Crystal & Symmetry & Case & Functional & Remark & Result \\
\hline
YFe2BC(112) & Cmcm, #63 & - & ML-r2SCAN & - & work function 3.7 eV \\
Cr4Ge2O9Cl2 & P321, #150 & - & ML-r2SCAN+U & - & hole mass 12 m_e \\
Sc3P2Te(21-30) & P63/mmc, #194 & - & ML-RPBE & - & adsorption energy of S by RPBE -1.8 eV \\
Na(B2H5O2N)(NO3) & Cc, #9 & - & ML-r2SCAN & - & static dielectric constant 5.0 \\
K2ZnGe2O6(310) & C2221, #20 & - & ML-r2SCAN & - & surface energy 0.8 J/m² \\
amorphous B91La9 oxide & - & - & ML-r2SCAN+rVV10 & a learned potential made the glass & density 2.5 g/cm³ \\
Ni2Sn7Zn7Ga2 & Cmmm & - & ML-r2SCAN & - & bulk modulus 73 GPa \\
Mo2O & Pbcn, #60 & - & ML-r2SCAN & - & mean linear thermal expansion at 300 K 6 ppm/K \\
interface between crystalline Ti3WC4 and SiO2 & - & - & ML-r2SCAN & a learned potential made the glass; this method failed a lab check & effective work function 4.1 eV \\
Ge2SiSe6 & C2/c, #15 & Ga-on-Ge substitution & ML-HSE06 & further charges may be stable & transition level above valence band (+1/0) 0.2 eV \\
Sc6AsTe3Se2 & C2/m, #12 & - & ML-r2SCAN+D4 & - & formation energy -1.6 eV per atom \\
In0.75Al0.1875Ga0.0625As/In0.625Ga0.375Sb on GaSb(001) & - & - & ML-HSE06+SOC & this method failed a lab check & hole barrier from the first layer into the second -0.8 eV \\
FrBiS2 & P21/c, #14 & - & ML-r2SCAN+rVV10 & - & predicted band gap 2.0 eV \\
Zn2TiSnN4 & P21/c, #14 & - & ML-r2SCAN & - & predicted band gap 2.0 eV \\
Tl3Re on amorphous SiO2 & - & - & ML-r2SCAN & a learned potential made the glass; this method failed a lab check & effective work function 3.7 eV \\
Mg2Zn2Sn & Cmmm, #65 & - & ML-r2SCAN & - & predicted band gap 0.0 eV \\
HfGe2 on Si(111) & - & - & ML-r2SCAN & - & interface energy 0.7 J/m² \\
ZnAl2Te4 & I-4 & O on Te's site & ML-r2SCAN+rVV10 with HSE06 band edges & further charges may be stable & transition level above valence band (0/-1) 1.9 eV \\
Ag2SeS2 & C2/m & (110) surface & ML-r2SCAN+rVV10 & - & work function 5.1 eV \\
MgZn3Se4 & I-42m & - & ML-r2SCAN+rVV10 & without LO-TO splitting & highest zone-center phonon frequency 295 cm⁻¹ \\
Rh2O3(II)-type Al2O3 & - & Cr-on-Al substitution & ML-r2SCAN with HSE06 band edges & further charges may be stable & transition level above valence band (0/-1) 6.0 eV \\
CaPuTeO6 & P-31c, #163 & - & ML-r2SCAN & without LO-TO splitting & highest zone-center phonon frequency 690 cm⁻¹ \\
B2Hf5N8 & I-43m, #217 & - & ML-PBEsol & - & predicted band gap 0.0 eV \\
K3BiP2S8 & P212121, #19 & - & ML-r2SCAN+rVV10 & - & mean lattice thermal conductivity with one isotope of each element at 300 K by the Boltzmann equation in r2SCAN 0.4 W/(m K) \\
ZnBeTe2 & Cmmm, #65 & - & ML-r2SCAN & - & electronic permittivity by r2SCAN 7.2 \\
AlGaAs2(001) with a ZrNi2Ga overlayer & - & - & ML-r2SCAN & - & interface energy 0.4 J/m² \\
KSnI3 & Pnma, #62 & - & ML-HSE06 & - & electronic permittivity 5.0 \\
ZrMn4Si2 & P42/mnm & - & ML-r2SCAN & - & formation energy -0.4 eV per atom \\
amorphous As29Te45Se26 & - & - & ML-r2SCAN+rVV10 & a learned potential made the glass & density 5.1 g/cm³ \\
P6/mmm YSi2(10-10) on Fm-3m LiBr(110) & - & - & ML-r2SCAN+rVV10 & this method failed a lab check & work of separation 0.3 J/m² \\
PrHg(110)/KO(111) interface & - & - & ML-r2SCAN+rVV10 with HSE06 band edges & this method failed a lab check; 4f levels left out & electron barrier 1.8 eV \\
ZnGa2O4(100) on top of Cu2ZnSnS4(100) & - & - & ML-r2SCAN+rVV10 with HSE06 band edges & - & valence offset (film less substrate) -3.0 eV \\